Surrogate-model predictions for known or invented materials (not calculations):

Calculations on Ca2IrSnP2 (space group Pmc21) with ML-r2SCAN yield an elastic constant (C12) of 49 GPa.

With ML-r²SCAN+U, we obtain for CoO6PtV (space group #163) an elastic constant (C12) of 160 GPa.

With ML-r²SCAN+rVV10, we obtain for Bi14S4Te18Zn (space group #12) an elastic constant (C12) of 18 GPa.

Calculations on Ni2RhV2 (space group #139) with ML-r2SCAN yield an elastic constant (C12) of 200 GPa.